# Approximate values from a learned model for real and hypothetical materials (not first-principles results)

With ML-r2SCAN, we obtain for the monoclinic Y2Ge2O7 (010) surface (C2/m) a filled surface-state level above E_v of 0.347 eV. Calculations on the (110) surface of ZnTi3O8 (Pa-3) with ML-r²SCAN+U yield a filled surface-state level above E_v of 0.214 eV. Calculations on the (100) surface of Sr2ZnGe2O7 (P-421m) with ML-r2SCAN yield a filled surface-state level above E_v of 0.64 eV. Calculations on the orthorhombic C9H11N3O4 (011) surface (C222_1) with ML-r²SCAN+U yield a filled surface-state level above E_v of 0.271 eV. Calculations on the (101) surface of SrCrO4 (I41/amd) with ML-r2SCAN yield a filled surface-state level above E_v of 0.186 eV. With ML-r²SCAN+rVV10, we obtain for the (310) surface of Mg2BeSeTe2 (Cmc21) a filled surface-state level above E_v of 0.287 eV. Calculations on the orthorhombic Ti3SnO8 (010) surface (Immm) with ML-r2SCAN yield a filled surface-state level above E_v of 0.177 eV. With ML-r2SCAN, we obtain for the orthorhombic Sn2CaBaO6 (010) surface (Pmn2_1) a filled surface-state level above E_v of 0.387 eV.